{"compound": "DyAgSe2", "space_group": "P212121", "method": "ML-HSE06", "remark": "4f levels left out", "estimated Eg [eV]": 2.0}
{"compound": "amorphous Nb55K26B19 oxynitride with 45% N", "method": "ML-r²SCAN+rVV10", "remark": "a learned potential made the glass", "gravimetric density [g/cm³]": 4.1}
{"compound": "interface of MgSe0.875Te0.125 with In0.25Al0.75As, coherently strained to (001)-oriented InP", "method": "ML-HSE06+SOC", "remark": "this method failed a lab check", "conduction band offset ΔEc (positive if lower in MgSe0.875Te0.125) [eV]": -0.1}
{"compound": "AuCu on ZnTe(110)", "method": "ML-r²SCAN with HSE06 band edges", "remark": "this method failed a lab check", "φBn [eV]": 1.2}
{"compound": "Zn2NiTa2O8", "space_group": "C2/c", "method": "ML-r²SCAN+U", "remark": "without LO-TO splitting", "ω_max(Γ) [cm-1]": 838}
{"compound": "interface of Si0.75Ge0.25 with Al0.1875Ga0.8125P0.5Sb0.5, coherently strained to (001)-oriented Ge", "method": "ML-HSE06+SOC", "remark": "this method failed a lab check", "conduction band offset ΔEc (positive if lower in Si0.75Ge0.25) [eV]": 0.7}
{"compound": "Cu2ZnTiS4", "space_group": "I-42m", "system": "temperature: 300 K", "method": "ML-r2SCAN", "kL (no isotope scattering) [W/m·K]": 6}
{"compound": "crystalline OsPb/amorphous alumina, with 2 interfacial O atoms per nm²", "method": "ML-r2SCAN", "remark": "a learned potential made the glass; this method failed a lab check", "effective metal work function [eV]": 4.4}